Pt$_2$Sc (I4/mmm, tetragonal), (103) face | ML-r²SCAN | surface energy: 1.60 J/m2
B$_4$VZr (P6/mmm, hexagonal), (11-21) face | ML-r²SCAN | surface energy: 2.51 J/m2